Estimated by a model fitted to DFT

Vanadium in an interstitial position next to copper in an interstitial position in baddeleyite-type HfO2 was studied in surrogate HSE06 (remark: shallow levels aren't counted), where its trap level Et − Ev (+1/0) equals 4.45 eV.